Estimated by a model fitted to DFT

Formula & Method & Remark & Ideal work of separation [J/m^2] \\
\hline
Sr2Nb5O9(001)/CaH2(001) interface & surrogate r²SCAN+rVV10 & this method failed a lab check: work of separation & 1.24 \\
TaN(10-11) [P-6m2]/Co2MnGa(110) interface & surrogate r²SCAN+rVV10 & - & 4.28 \\
Re(0001)/BaS(100) interface & surrogate r²SCAN+rVV10 & this method failed a lab check: work of separation & 1.27 \\
LaZn(110)/ZrB2(10-11) interface & surrogate r²SCAN+rVV10 & - & 2.75 \\
Sr2Nb5O9(001)/Si(100) interface & surrogate r²SCAN+rVV10 & this method failed a lab check: work of separation & 1.3 \\
orthorhombic CsPbBr3(010)/SrZn2As2(10-11) interface & surrogate r²SCAN+rVV10 & - & 0.55 \\
LaH2(110)/BaSrTi2O6(100) [perovskite (110)] interface & surrogate r²SCAN+rVV10 & this method failed a lab check: work of separation & 1.94 \\
Fm-3m Ac(100) on Pm-3n Nb3Ge(100) & surrogate r²SCAN+rVV10 & - & 2.4 \\
P21/m Pt6Si5(001) on Pbca PdSe2(001) & surrogate r²SCAN+rVV10 & this method failed a lab check: work of separation & 1.1 \\
SrHg(111)/MgTi2O5(001) interface & surrogate r²SCAN+rVV10 & this method failed a lab check: work of separation & 1.31 \\
Cu3Au(111) on BN(0001) (layered boron nitride structure) & surrogate r²SCAN+rVV10 & this method failed its lab check & 0.47 \\
W2B(211)/ScSb(100) interface & surrogate r²SCAN+rVV10 & - & 2.64 \\